Machine-learning estimates for known or invented materials.

With ML-r²SCAN+rVV10, we obtain for tetragonal Ag2 Er1 Ga1 Te4 (I4̄2m, #121) a vibrational free energy (1000 K) of -546 meV/atom.
With ML-r²SCAN+U, we obtain for monoclinic NiWO₄ (nickel tungstate) (C2/m, #12) a vibrational free energy (1000 K) of -203 meV/atom.
With ML-r2SCAN, we obtain for tetragonal As1 Pt1 Y1 (P4₂2₁2, #94) a vibrational free energy (1000 K) of -461 meV/atom.
With ML-r2SCAN, we obtain for tetragonal Au7 K8 Mn1 O8 (I4/mmm, #139) a vibrational free energy (1000 K) of -408 meV/atom.